These calculated values have been blurred a little, so none is exact

Calculations on substitutional Al on the Hf site and Zr at a site normally held by Hf on neighbouring sites in monoclinic HfO2 with approximate HSE06 (remark: the host may rearrange around Al_Hf–Zr_Hf(+1)) yield a +1/0 thermodynamic level (from VBM) of 0.56 eV.